# ML estimates for known or invented materials (not simulated directly)

amorphous Al<sub>2</sub>O<sub>3</sub>-Y<sub>2</sub>O<sub>3</sub>-SiO<sub>2</sub>-TiO<sub>2</sub> (27.5 mol% Y<sub>2</sub>O<sub>3</sub>, 23.3 mol% SiO<sub>2</sub> and 10 mol% TiO<sub>2</sub>, balance Al<sub>2</sub>O<sub>3</sub>) by ML-r²SCAN (remark: a learned potential made the glass) => estimated E<sub>g</sub> (with band tails) 3.57 eV
amorphous Si<sub>0.74</sub>La<sub>0.26</sub>O<sub>1.45</sub>N<sub>0.28</sub> by ML-HSE06 (remark: a learned potential made the glass) => estimated E<sub>g</sub> (with band tails) 4.76 eV
amorphous S<sub>64</sub>Ge<sub>24</sub>Si<sub>12</sub> by ML-r2SCAN+D3 (remark: a learned potential made the glass) => estimated bandgap without tail states 2.39 eV
amorphous S<sub>65</sub>Ge<sub>30</sub>Si<sub>5</sub> by ML-r2SCAN+D3 (remark: a learned potential made the glass) => estimated bandgap without tail states 2.31 eV
amorphous Sc<sub>2</sub>O<sub>3</sub>-doped SiO<sub>2</sub> (3.6 mol% Sc<sub>2</sub>O<sub>3</sub>) by ML-r²SCAN (remark: a learned potential made the glass) => estimated E<sub>g</sub> (with band tails) 4.99 eV
amorphous Al<sub>0.74</sub>Mg<sub>0.26</sub>O<sub>1.21</sub>N<sub>0.11</sub> by ML-r²SCAN (remark: a learned potential made the glass) => estimated E<sub>g</sub> (with band tails) 3.28 eV
amorphous MgO-La<sub>2</sub>O<sub>3</sub>-TeO<sub>2</sub>-Al<sub>2</sub>O<sub>3</sub> (30.8 mol% TeO<sub>2</sub>, 20.5 mol% La<sub>2</sub>O<sub>3</sub> and 7.7 mol% Al<sub>2</sub>O<sub>3</sub>, balance MgO) by ML-HSE06 (remark: a learned potential made the glass) => estimated E<sub>g</sub> (with band tails) 4.29 eV
amorphous S<sub>62</sub>Ge<sub>27</sub>Si<sub>11</sub> by ML-r2SCAN+D3 (remark: a learned potential made the glass) => estimated bandgap without tail states 2.34 eV
amorphous SrO/Ta<sub>2</sub>O<sub>5</sub>-doped SiO<sub>2</sub> (13.5 mol% SrO and 4.2 mol% Ta<sub>2</sub>O<sub>5</sub>) by ML-HSE06 (remark: a learned potential made the glass) => estimated E<sub>g</sub> (with band tails) 5.27 eV
amorphous Sb16Se84 by ML-HSE06 (remark: a learned potential made the glass) => estimated bandgap without tail states 1.65 eV
amorphous Si77Mg13Sr10 oxynitride with 39% N by ML-HSE06 (remark: a learned potential made the glass) => estimated E<sub>g</sub> (with band tails) 4.34 eV
amorphous S<sub>44</sub>Sb<sub>32</sub>Te<sub>15</sub>Si<sub>9</sub> by ML-r2SCAN+D3 (remark: a learned potential made the glass) => estimated bandgap without tail states 1.63 eV
amorphous Te<sub>51</sub>S<sub>32</sub>Ge<sub>12</sub>As<sub>5</sub> by ML-HSE06 (remark: a learned potential made the glass) => estimated bandgap without tail states 1.64 eV
amorphous SiO<sub>2</sub>-MgO-La<sub>2</sub>O<sub>3</sub>-ZrO<sub>2</sub> (27.7 mol% MgO, 9.6 mol% ZrO<sub>2</sub> and 6.4 mol% La<sub>2</sub>O<sub>3</sub>, balance SiO<sub>2</sub>) by ML-HSE06 (remark: a learned potential made the glass) => estimated E<sub>g</sub> (with band tails) 5.54 eV
amorphous In<sub>41</sub>Te<sub>39</sub>Ge<sub>15</sub>Se<sub>5</sub> by ML-r2SCAN+D3 (remark: a learned potential made the glass) => estimated bandgap without tail states 1.20 eV
amorphous As34Si12Te42Se12 by ML-r2SCAN+D3 (remark: a learned potential made the glass) => estimated bandgap without tail states 1.25 eV
amorphous Si56Sc30Y14 oxynitride with 6% N by ML-r²SCAN (remark: a learned potential made the glass) => estimated E<sub>g</sub> (with band tails) 3.90 eV
amorphous Si75La16Sr9 oxynitride with 27% N by ML-r²SCAN (remark: a learned potential made the glass) => estimated E<sub>g</sub> (with band tails) 3.45 eV
amorphous Ge11Si8Te81 by ML-HSE06 (remark: a learned potential made the glass) => estimated bandgap without tail states 1.32 eV
amorphous Si39Al31Sc30 oxide by ML-r²SCAN (remark: a learned potential made the glass) => estimated E<sub>g</sub> (with band tails) 4.27 eV
amorphous Sc<sub>2</sub>O<sub>3</sub>-doped SiO<sub>2</sub> (8.7 mol% Sc<sub>2</sub>O<sub>3</sub>) by ML-r²SCAN (remark: a learned potential made the glass) => estimated E<sub>g</sub> (with band tails) 4.58 eV
amorphous SiO<sub>2</sub>-Al<sub>2</sub>O<sub>3</sub>-Y<sub>2</sub>O<sub>3</sub> (25.3 mol% Al<sub>2</sub>O<sub>3</sub> and 4.5 mol% Y<sub>2</sub>O<sub>3</sub>, balance SiO<sub>2</sub>) by ML-HSE06 (remark: a learned potential made the glass) => estimated E<sub>g</sub> (with band tails) 5.76 eV
amorphous S<sub>38</sub>Ga<sub>31</sub>Sb<sub>31</sub> by ML-HSE06 (remark: a learned potential made the glass) => estimated bandgap without tail states 1.82 eV
amorphous Si<sub>0.74</sub>Y<sub>0.16</sub>Sr<sub>0.1</sub>O<sub>1.56</sub>N<sub>0.17</sub> by ML-HSE06 (remark: a learned potential made the glass) => estimated E<sub>g</sub> (with band tails) 4.96 eV